Estimates for ideal, clean interfaces

[surrogate r2SCAN+rVV10] fluorite-type NiSi2(111) deposited on rhombohedral RbSmS2(10-14) (remark: this method failed a lab check: work of separation): interface separation energy = 0.68 J m⁻²
[surrogate r2SCAN+rVV10] fcc Pd(100) deposited on cubic YB12(110): interface separation energy = 4.09 J m⁻²
[surrogate r2SCAN+rVV10] B2 TiTc(111) deposited on hexagonal AuSn(10-10): interface separation energy = 3.24 J m⁻²
[surrogate r2SCAN+rVV10] tetragonal La2Pd2O5(110) deposited on hexagonal WS2(0001): interface separation energy = 0.58 J m⁻²
[surrogate r2SCAN+rVV10] Pm-3m YAg(110) on Pbcn CaNb2O6(010) (remark: this method failed a lab check: work of separation): interface separation energy = 1.96 J m⁻²
[surrogate r2SCAN+rVV10] orthorhombic FeAl3Si2(110) deposited on α-Ga(111): interface separation energy = 1.93 J m⁻²
[surrogate r2SCAN+rVV10] tetragonal CoSn2(110) deposited on C15 NdMg2(100): interface separation energy = 2.46 J m⁻²
[surrogate r2SCAN+rVV10] α-Ti2Se(100) deposited on cubic TmAu(100): interface separation energy = 2.99 J m⁻²